Task: estimate the ML-r²SCAN result for trigonal Al1 Ge3 Pd4 Sc4 (P$\bar{3}$m1).
Answer: incompressibility 121 GPa

Q: What does ML-r²SCAN give for monoclinic calcium magnesium titanium oxide CaMgTi$_3$O$_8$ (P2$_1$/m)?
A: The optical permittivity ε$_{opt}$ is 4.29.

Q: What does ML-HSE06 give for orthorhombic Ge3 Pt1 Se4 (Pmn2$_1$)?
A: The predicted band-gap energy is 0.37 eV.

Q: What does ML-r²SCAN give for monoclinic lanthanum indium tin phosphide La$_2$In$_2$Sn$_2$P (C2/m)?
A: The shear modulus is 23.7 GPa.

Q: What does ML-r²SCAN give for cubic Ti$_3$N$_4$ (titanium(IV) nitride) (I$\bar{4}$3d)?
A: The isotopically pure average lattice thermal conductivity at room temperature (r2SCAN, BTE) is 7.7 W/m·K.

Task: estimate the ML-HSE06 + SOC result for the interface of Ga$_{0.6875}$Al$_{0.3125}$Sb with In$_{0.375}$Al$_{0.625}$As$_{0.75}$Sb$_{0.25}$, pseudomorphic on GaAs$_{0.0625}$Sb$_{0.9375}$(001) (remark: this method failed a lab check).
Answer: conduction band discontinuity ΔE$_c$ (positive if higher in In$_{0.375}$Al$_{0.625}$As$_{0.75}$Sb$_{0.25}$) -0.39 eV

Task: estimate the ML-HSE06+D3 result for cubic rubidium technetium bismuth iodide Rb$_6$Tc$_3$BiI$_{21}$ (Fm$\bar{3}$m).
Answer: predicted band-gap energy 1.62 eV

Task: estimate the ML-r²SCAN+rVV10 result for amorphous Ga17Te66Se17 (remark: a learned potential made the glass).
Answer: mass density 5.39 g/cm³

Q: What does ML-r²SCAN with HSE06 band edges give for Mo on Mg's site in Mg3Mo2O9 (P21/m) (remark: further charges may be stable)?
A: The E(+1/0) - E$_{VBM}$ is 4.29 eV.

Task: estimate the ML-r²SCAN result for an isolated Cu impurity in Ag (silver).
Answer: solution enthalpy referenced to the pure solute element 0.42 eV

Q: What does ML-r²SCAN+rVV10 give for hexagonal zinc gallium oxide Zn$_2$Ga$_2$O$_5$ (P6$_3$/mmc)?
A: The predicted band-gap energy is 1.67 eV.

Task: estimate the ML-r²SCAN result for orthorhombic titanium zirconium oxide TiZr$_7$O$_{16}$ (Immm) (at T = 300 K).
Answer: lattice thermal conductivity κ$_l$ in the absence of isotopic disorder 6.1 W/m·K

Q: What does ML-r²SCAN with HSE06 band edges give for Eu$_\text{In}$ in rhombohedral In$_2$O$_3$ (indium oxide) (R$\bar{3}$c) (in the growth limit that most favours this defect) (remark: further charges may be stable)?
A: The formation energy for E$_F$ in the middle of the band gap is 0.70 eV.

Q: What does ML-r²SCAN give for the (100) surface of Sc3GaN4 (P-43m)?
A: The ionisation energy is 3.83 eV.

Task: estimate the ML-HSE06 with spin-orbit coupling where it matters, averaged at 300 K, over all directions result for NaF (P4/nmm).
Answer: average hole effective mass (HSE06) 3.6 m₀

Task: estimate the ML-r²SCAN result for amorphous SiO2/HfO2 with an oxide layer of 75% In and 25% Mo (remark: a learned potential made the glass; this method failed a lab check; the HfO2 is largely crystalline).
Answer: threshold voltage shift ΔV$_{th}$ -0.157 V

Q: What does ML-HSE06 give for C18Li8B2N4O4 (P-1)?
A: The predicted band-gap energy is 0.55 eV.

Q: What does ML-r²SCAN give for tetragonal Cu4 Ge2 Hg2 In2 Se9 (I$\bar{4}$2m)?
A: The shear modulus is 21.1 GPa.

Q: What does ML-r²SCAN with HSE06 band edges give for Hf$_\text{O}$ in cubic barium hafnium zirconium oxide Ba$_8$HfZr$_7$O$_{24}$ (Pm$\bar{3}$m) (in the growth limit that most favours this defect) (remark: further charges may be stable)?
A: The formation energy for E$_F$ in the middle of the band gap is 0.82 eV.

Q: What does ML-r²SCAN give for amorphous CoNiGeB alloy (atomic ratio Co:Ni:Ge:B = 67:12:10:11) (remark: a learned potential made the glass; the modulus is about 15% above a fully relaxed glass's)?
A: The Young's modulus of elasticity is 146 GPa.

Task: estimate the ML-HSE06 result for orthorhombic Ba1 Cu2 Ge1 Se4 (Ama2).
Answer: predicted band-gap energy 1.77 eV

Q: What does ML-r²SCAN give for tetragonal neodymium rhenium silicide Nd$_2$Re$_3$Si$_5$ (P4/mnc)?
A: The shear modulus is 91 GPa.

Q: What does ML-HSE06 + SOC give for the interface of In$_{0.125}$Ga$_{0.875}$As$_{0.125}$Sb$_{0.875}$ with Al$_{0.5625}$In$_{0.4375}$As, pseudomorphic on InAs(001) (remark: this method failed a lab check)?
A: The conduction band discontinuity ΔE$_c$ (positive if higher in In$_{0.4375}$Al$_{0.5625}$As) is -0.03 eV.

Q: What does ML-r²SCAN+U give for triclinic francium cobalt fluoride FrCoF$_6$ (P$\bar{1}$) (remark: without LO-TO splitting)?
A: The maximum zone-center phonon frequency (no LO-TO splitting) is 681 cm-1.

Q: What does ML-r²SCAN give for a (10$\bar{1}$0)-oriented surface of trigonal strontium titanium vanadium nitride Sr$_3$Ti$_2$VN$_6$ (P321)?
A: The work function φ is 2.26 eV.

Q: What does an ML model of a learned potential give for a-Si$_{17.2}$Al$_{8.1}$Y$_6$Ta$_{3.9}$O$_{65}$?
A: The mass density is 3.49 g/cm³.

Q: What does ML-r²SCAN+rVV10 with HSE06 band edges give for Fm-3m CoSi2(111) on Pnma YScO3(001) (remark: this method failed a lab check)?
A: The n-type SBH is 2.38 eV.

Q: What does ML-r²SCAN with HSE06 band edges give for HfSn on 6H-SiC(000-1) (remark: this method failed a lab check)?
A: The n-type SBH is 0.96 eV.

Task: estimate the ML-r²SCAN result for Co dissolved in Ru at 450 K.
Answer: Gibbs free energy of grain boundary segregation -0.33 eV

Q: What does ML-r²SCAN+rVV10 give for triclinic strontium tantalum oxide Sr$_{14}$Ta$_6$O$_{29}$ (P1)?
A: The incompressibility is 109 GPa.

Q: What does ML-r²SCAN give for Sb2Ti2O5Se2 (I4/mmm)?
A: The optical permittivity ε$_{opt}$ is 10.4.

Q: What does ML-r²SCAN give for rhombohedral intermetallic BaSr$_2$In$_9$ (R$\bar{3}$m)?
A: The predicted band-gap energy is 0.00 eV.